Estimated by a model fitted to DFT

| Formula | Theory | Remark | Ideal work of separation [J/m2] |
|---|---|---|---|
| PdCu3 (111) (Pm-3m)/SrPd5 (10-10) (P6/mmm) interface | surrogate r²SCAN+rVV10 | - | 3.36 |
| DyH2 (111) (Fm-3m)/Ta2GaC (0001) (P63/mmc) interface | surrogate r²SCAN+rVV10 | - | 2.7 |
| Pm-3m NiAl(110) on P-4m2 AlGaAs2(112) [zincblende (110)] | surrogate r²SCAN+rVV10 | this method failed a lab check: work of separation | 1.5 |
| Co2Si (100) (Pnma)/BAs (110) (F-43m) interface | surrogate r²SCAN+rVV10 | this method failed a lab check: work of separation | 3.16 |
| GdGaO3 (001) (Pnma)/InF3 (01-12) (R-3c) interface | surrogate r²SCAN+rVV10 | - | 2.09 |
| Ru7B3 (0001) (P63mc)/TlCl (100) (Pm-3m) interface | surrogate r²SCAN+rVV10 | this method failed a lab check: work of separation | 1.17 |
| La (0001) (P63/mmc)/CuAl2 (101) (I4/mcm) interface | surrogate r²SCAN+rVV10 | - | 2.5 |
| Bi2Ir2O7 (110) (Fd-3m)/Pd7Se4 (010) (P21212) interface | surrogate r²SCAN+rVV10 | - | 1.98 |